ML estimates for known or invented materials (not calculations)

ML-r²SCAN gives Y2Ta3AuGe4 [P-4m2] a ρλ along the worst axis of 44.1 ×10⁻¹⁶ Ω m².
ML-r²SCAN predicts that Mg$_3$Sb$_2$S [P$\bar{3}$m1, no. 164] has a ρλ along the worst axis of 284 ×10⁻¹⁶ Ω m².
ML-r²SCAN gives Sr$_2$CuIn$_8$ [P4/mmm, no. 123] a ρλ along the worst axis of 18.1 ×10⁻¹⁶ Ω m².
ML-r2SCAN+rVV10 predicts that Bi$_3$SiSe$_2$ [C2/c, no. 15] has a ρλ along the worst axis of 26.0 ×10⁻¹⁶ Ω m².
ML-r²SCAN gives Al$_6$Rh$_2$S [P$\bar{6}$2m, no. 189] a ρλ along the worst axis of 22.6 ×10⁻¹⁶ Ω m².
ML-r²SCAN predicts that TaZn$_3$Si$_4$Rh$_8$ [C2/m, no. 12] has a ρλ along the worst axis of 38.6 ×10⁻¹⁶ Ω m².
ML-r²SCAN gives Nb$_2$S [Pbcm, no. 57] a ρλ along the worst axis of 44.7 ×10⁻¹⁶ Ω m².
ML-r²SCAN gives Ca2IrInFe4 [Amm2] a ρλ along the worst axis of 40.2 ×10⁻¹⁶ Ω m².
ML-r²SCAN gives Hf$_3$ZrTi$_6$Nb$_4$Ni$_2$ [P4/mmm, no. 123] a ρλ along the worst axis of 20.8 ×10⁻¹⁶ Ω m².
ML-r²SCAN predicts that TaV9Ge4P [R-3m] has a ρλ along the worst axis of 20.2 ×10⁻¹⁶ Ω m².
ML-r²SCAN predicts that Lu$_4$TiAg [P4/mmm, no. 123] has a ρλ along the worst axis of 53 ×10⁻¹⁶ Ω m².
ML-r²SCAN predicts that SrLaMgAs$_4$Pd [Cmcm, no. 63] has a ρλ along the worst axis of 182 ×10⁻¹⁶ Ω m².
ML-r²SCAN predicts that Ba$_2$Ni$_2$Au [Immm, no. 71] has a ρλ along the worst axis of 37.8 ×10⁻¹⁶ Ω m².
ML-r²SCAN gives Sr$_3$Pd$_3$Pr$_2$ [Cmcm, no. 63] a ρλ along the worst axis of 48.3 ×10⁻¹⁶ Ω m².
ML-r²SCAN gives MnPd$_6$Ge [P4/mmm, no. 123] a ρλ along the worst axis of 13.5 ×10⁻¹⁶ Ω m².
ML-r²SCAN predicts that Y$_2$IrNiHf$_4$ [Amm2, no. 38] has a ρλ along the worst axis of 34.1 ×10⁻¹⁶ Ω m².